Crystal, Space group, Theory, High-frequency dielectric constant ε∞ (r2SCAN)
GaK3P2, "Cmce, no. 64", ML-r²SCAN, 5.50